Approximate values: calculated results with some random noise added.

For a pair made of N replacing O and Ta replacing Hf (N_O–Ta_Hf) in baddeleyite-type HfO2, we find the approximate HSE06 binding energy (positive if they attract) (Fermi level at the conduction band's bottom) to be about -0.18 eV.
For a system consisting of a pair made of a missing Al atom and a missing O atom (v_Al–v_O) in corundum (Al2O3) (remark: v_Al can rearrange into a lower defect), the approximate PBE0 binding energy (positive if they attract) (v_Al(-2) + v_O(+2) → v_Al–v_O(0)) is about 3.4 eV.
Note that the approximate HSE06 binding energy (positive if they attract) (Li_Zn(-1) + Si_Zn(+2) → Li_Zn–Si_Zn(+1)) for a pair made of Li replacing Zn and Si replacing Zn (Li_Zn–Si_Zn) in ZnO (remark: Li_Zn probably holds its hole too weakly here) is about 1.1 eV.
The approximate PBE0 binding energy (positive if they attract) (B_Si(-1) + H_i(+1) → B_Si–H_i(0)) for a pair made of B replacing Si and H in an interstitial position (B_Si–H_i) in Si2N2O (Cmc21) is about 1.7 eV.
As for a pair made of C replacing Si and a missing N atom (C_Si–v_N) in β-Si3N4 (P63/m) (remark: C_Si–v_N can rearrange into a lower defect), the binding energy (positive if they attract) (C_Si(0) + v_N(+3) → C_Si–v_N(+3)) with approximate PBE0 comes out at 2.42 eV.
In approximate PBE0, the binding energy (positive if they attract) (C_O(-2) + N_O(-1) → C_O–N_O(-3)) associated with a pair made of C replacing O and N replacing O (C_O–N_O) in monoclinic ZrO2 (P21/c) (remark: a level of C_O–N_O may be missing) is -0.1 eV.
Evaluating the binding energy (positive if they attract) (S_O(0) + Ti_Hf(0) → S_O–Ti_Hf(0)) for a pair made of S replacing O and Ti replacing Hf (S_O–Ti_Hf) in monoclinic HfO2 with approximate HSE06 gives 0.67 eV.
We report the approximate PBE0 binding energy (positive if they attract) (Ga_Al(0) + v_Al(+1) → Ga_Al–v_Al(+1)) for Ga on Al's site next to a vacancy of Al in θ-Al2O3 (C2/m) (remark: the host may rearrange around v_Al(+1)) as about -0.3 eV.
